Estimated by a model fitted to DFT

SiC in F-43m, Fe migration by the interstitial mechanism, 3C, charge +1; ML-estimated HSE06 hybrid DFT; migration barrier: 2.48 eV